ML-r2SCAN+rVV10 with HSE06 band edges gives interstitial Te in CsAlTe2 (space group I4/mcm) (in the growth that favours it most) (remark: further charges may be stable) a formation energy in the +2 charge state with the Fermi level at the valence band maximum of 0.43 eV.